Machine-learning estimates, not calculations

With ML-predicted HSE06, we obtain for interstitial Cu diffusion in SiC in No. 216 (3C, q=0) a migration barrier of 1.42 eV. With ML-estimated HSE06, we obtain for P_O-La_Hf in monoclinic HfO2 in No. 14 a pair binding energy (positive means attraction) for La_Hf′ + P_O′ -> (La_Hf–P_O)′′ of -0.11 eV.